Estimates, from a fitted model

For each compound: ML-estimated Debye temperature θ_D [K]; ML-estimated melting point [K]; ML-estimated thermal conductivity [W/mK]; ML-estimated heat of formation [eV/atom]
YTa3 = 181 2113 11.4 0.05
ScPd₂Si = 297 1734 12.0 -1.0
Ga₂₅Sb₉ = 230 492 17.0 -0.06
CsCdTe₂ = 130 986 0.61 -0.8
LiTi₉Ga₃O₉ = 556 1901 2.97 -2.3
Y(Ru₂Ge)₂ = 351 1885 7.8 -0.43
P21/c Ba3GeP3 = 243 1466 1.16 -1.1
Pm3̄m Rh₁₅Ir₂Se₁₅ = 271 1354 5.6 -0.36